Learned estimates of DFT results for real and hypothetical materials

With ML-r2SCAN+rVV10, we obtain for a tetragonal Sr₅Sb₂OS(101) slab [P4/mmm] (from the bulk band edges) an IP of 2.65 eV.

Calculations on amorphous Ta54B31Bi12Pb3 oxide with ML-r2SCAN with HSE06's shift (remark: a learned potential made the glass; this method failed a lab check) yield a predicted optical band gap Eg from the Tauc plot of 4.58 eV.

With ML-r2SCAN+rVV10, we obtain for orthorhombic KLu₂CuS₄ [Cmcm] a lattice contribution to the thermal conductivity at room temperature (directional average, single isotope per element, r2SCAN + BTE) of 3.5 W m-1 K-1.

With ML-r2SCAN+U+rVV10, we obtain for Mn2GeI6 [P-31m] a valence-band hole effective mass of 1.47 m_e.

Calculations on tetragonal AgMg₂GaS₄ [I4̄2m] with ML-r2SCAN+rVV10 yield a lattice contribution to the thermal conductivity at room temperature (directional average, single isotope per element, r2SCAN + BTE) of 3.3 W m-1 K-1.

With ML-r2SCAN with HSE06 band edges, we obtain for the N_{O} defect in orthorhombic MgV₂O₆ [Pbcn] (at the chemical potential limit most favorable to the defect) (remark: further charges may be stable) a defect formation energy at mid-gap of 3.94 eV.

With ML-r2SCAN+rVV10, we obtain for a-SiO₂-TiO₂ (molar ratio 89:11) (remark: a learned potential made the glass) a formation energy per atom of -3.00 eV/atom.

Calculations on Al2Pt3B6 [Cmmm] with ML-r2SCAN meta-GGA yield a modulus of rigidity (G) of 68 GPa.

Calculations on the YAl₀.₂₅In₀.₇₅O₃/KTa₀.₇₅Nb₀.₂₅O₃ interface, strained to LaAl₀.₇₅Y₀.₂₅O₃ (001) with an ML model of a dielectric-dependent hybrid with spin–orbit coupling (remark: this method failed a lab check) yield a barrier height for holes going from the first layer to the second layer of 0.20 eV.

With ML-r2SCAN meta-GGA, we obtain for Zr3Cr2Ir [Cmmm] a bulk modulus B0 of 119 GPa.

With ML-r2SCAN meta-GGA, we obtain for rhombohedral CaCN₂ [R3̄m] (temperature: 300) a lattice contribution to the thermal conductivity at room temperature (directional average, single isotope per element, r2SCAN + BTE) of 15.1 W m-1 K-1.

Calculations on Be vacancy migration in tetragonal CuBe₂AlTe₄ [I4̄] (ion charge: 3, path: the easiest) with ML-r2SCAN on a learned potential's paths yield an Em of 1.45 eV.

With ML-r2SCAN+rVV10 and PBEsol+U, we obtain for trigonal MgGa₂O₄ [P3̄m1] a static dielectric constant of 8.9.

Calculations on a cubic Fe(110)/monoclinic Ba₂Bi₂O₅(101̄) Schottky contact with ML-r2SCAN+rVV10 with HSE06 band edges (remark: this method failed a lab check) yield an electron injection barrier of 0.49 eV.

Calculations on the v_{Te}⁰ defect in monoclinic Ca₂CoTeO₆ [P2₁/c] (Te-rich) with ML-r2SCAN+U yield a defect formation energy of 9.48 eV.

Calculations on RbAlSiO4 [Pnma] with ML-r2SCAN meta-GGA yield a formation energy per atom of -2.99 eV/atom.

With an ML model of the study of a defect (r2SCAN, against HSE06's band edges), we obtain for the Ag_{Ca} defect in monoclinic Ca₃Ce₂HfP₆ [C2/m] (remark: further charges may be stable) a ΔHf of the defect at EF = E_VBM + Eg/2 in its most favorable growth limit of 1.46 eV.

With ML-r2SCAN+rVV10, we obtain for a-Y₂O₃-SiO₂-K₂O (molar ratio 29.1:50.7:20.1) (remark: a learned potential made the glass) a formation energy per atom of -3.26 eV/atom.

With ML-r2SCAN meta-GGA, we obtain for a tetragonal Sr₄Ca₁₁CdO₁₆(103) slab [I4/mmm] a surface energy γ of 1.03 J/m2.

Calculations on cubic WMnNi₄ [F4̄3m] with ML-r2SCAN meta-GGA yield a plasma frequency of 2.99 eV.

With ML-r2SCAN meta-GGA, we obtain for hexagonal KRuH₃ [P6₃/mmc] a predicted band gap of 1.00 eV.

Calculations on Tl and Tc on each other's sites in Hf3Tc2Tl [P4/mmm] (charge: 0) with ML-r2SCAN meta-GGA yield a formation energy of a close antisite pair of 2.27 eV.

Calculations on a Lu₅Si₃/Si(001) Schottky contact, with Au segregated at the interface with ML-r2SCAN with HSE06 band edges (remark: this method failed a lab check) yield an electron injection barrier of 0.19 eV.

With ML-HSE06 hybrid DFT, we obtain for C22H28MgN2O10 [P-1] a predicted band gap of 3.85 eV.